amorphous gallium tantalum oxide (Ga₀.₆₂Ta₀.₃₈O₁.₈₈)
functional: ML-r2SCAN+rVV10
remark: a learned potential made the glass
dens.: 6.27 g cm⁻³

Cs3(NH3)4H3 (space group I-43d)
functional: ML-HSE06
estimated energy gap: 5.01 eV

Au₅Pt₆Ir₄Y₈La₁₂ (space group Pmm2)
functional: ML-r²SCAN
estimated energy gap: 0.00 eV

KYMn4Se6 (space group P-3m1), temperature: 300
functional: ML-r²SCAN
average lattice thermal conductivity κ_L at 300 K without isotope scattering (Boltzmann transport equation, r2SCAN): 1.90 W/mK

LuAgTi₂Se₆ bilayer
functional: ML-r2SCAN+rVV10
remark: this method failed a lab check
W_sep: 0.324 J m-2

Ir₃Rh deposited on a-HfO₂
functional: ML-r²SCAN
remark: a learned potential made the glass; this method failed a lab check
metal gate effective work function: 4.75 eV

molybdenum sulfoselenide (space group R3m), substitutional N on the S site
functional: ML-r2SCAN+rVV10 with HSE06 band edges
remark: further charges may be stable
trap level E_t − E_v (-/0): 0.14 eV

orthorhombic BaAg₂(121)/tetragonal Ga₂AsP(001) [zincblende (100)] interface
functional: ML-r2SCAN+rVV10 with HSE06 band edges
remark: this method failed a lab check
Φ_Bn: 1.07 eV

Ba14LaTbPd3Rh3 (space group P-6m2)
functional: ML-HSE06
remark: 4f levels left out
estimated energy gap: 0.00 eV

(1 0 0)-oriented CuNa₃Te₂ surface (space group Ibam), from the bulk band edges
functional: ML-HSE06
ionization potential (IP): 4.15 eV

Na4VCu2H2O4 (space group Pmm2), at 300 K
functional: ML-r2SCAN+U
isotope-pure lattice thermal conductivity (LTC): 3.12 W/mK

1L-α-In₂Se₃ (octahedral In down)/Ni(100)
functional: ML-r2SCAN+rVV10
W_ad (unrelaxed): 4.27 J m-2

film of rhombohedral Sb₂TeSe₂(0001) on α-Li₃N(101̄0)
functional: ML-r2SCAN+rVV10 with HSE06 band edges
valence band discontinuity ΔE_v (positive if higher in Sb₂TeSe₂): -0.26 eV

β-Al0.25In0.5Ga1.25O3/β-Al1.25In0.25Ga0.5O3 on β-Al0.5In0.25Ga1.25O3(010)
functional: an ML model of a dielectric-dependent hybrid + spin-orbit coupling
remark: this method failed a lab check
conduction band discontinuity ΔE_c (positive if higher in β-Al₁.₂₅In₀.₂₅Ga₀.₅O₃): 1.02 eV

RbHSeO4 (space group P21/c)
functional: ML-HSE06
high-frequency relative permittivity: 2.30

SrB₂Se₄ (space group R3̄)
functional: ML-r²SCAN
conduction-band effective mass: 1.92 m_e

Sn₇SiO₁₆ (space group C2)
functional: ML-r²SCAN
static dielectric constant: 12.0

GaAs/In₀.₅₆₂₅Al₀.₀₆₂₅Ga₀.₃₇₅As₀.₆₂₅P₀.₃₇₅ heterojunction, (001) orientation, at the in-plane lattice constant of AlP
functional: ML-HSE06 + spin-orbit coupling
remark: this method failed a lab check
valence band discontinuity ΔE_v (positive if higher in GaAs): 0.04 eV

BaO(110) with an In(101) overlayer
functional: ML-r2SCAN+rVV10
remark: this method failed a lab check
ideal work of separation: 1.11 J m-2

PbRe₂S₂O₆N₂ (space group Cmcm)
functional: ML-r²SCAN
hole effective mass: 1.27 m_e

P21/m MoTe2(001) on Pnma PdGe(111)
functional: ML-r2SCAN+rVV10
remark: this method failed a lab check
ideal work of separation: 0.95 J m-2

NbSm₅Mg₄O₁₆ (space group P1)
functional: ML-r2SCANh
heat of formation: -3.19 eV atom⁻¹

Sn₄MgSe₅ (space group R3̄m)
functional: ML-r2SCAN+rVV10
estimated energy gap: 0.00 eV

(1 1 1)-oriented SnCu₆O₈ surface (space group Fm3̄m)
functional: ML-r²SCAN
surface energy γ: 0.89 J m-2

AgCuPtS2 (space group P2)
functional: ML-HSE06
estimated energy gap: 0.74 eV

TaB₂ contact to In₂AsP(110)
functional: ML-r²SCAN
interfacial energy per unit area (γ_int): 1.24 J m-2

(1 0 0)-oriented CuVSr₅O₉ surface (space group C2/c), from the bulk band edges
functional: ML-HSE06
ionization potential (IP): 4.25 eV

Ca₂SrO₃ (space group Fddd), (Ca_Sr + Sr_Ca) defect complex, charge: 0
functional: ML-r2SCAN+U
close anti-site pair energy: 0.05 eV

GeH₆C₉S₅ (space group P1̄)
functional: ML-HSE06
estimated energy gap: 2.45 eV

AlAsP (43.75% P)/GaAs heterojunction, (001) orientation, at the in-plane lattice constant of GaP
functional: ML-HSE06 + spin-orbit coupling
remark: this method failed a lab check
conduction band discontinuity ΔE_c (positive if higher in GaAs): 0.48 eV

film of antifluorite Be₂C(111) on trigonal Sm₂O₂Se(011̄1)
functional: ML-r2SCAN+rVV10 with HSE06 band edges
remark: 4f levels left out
valence band discontinuity ΔE_v (positive if higher in Be₂C): 1.77 eV

GaInCuAgTe₄ (space group I4̄), substitutional Mg on the In site
functional: ML-HSE06
remark: further charges may be stable
trap level E_t − E_v (-/0): 0.04 eV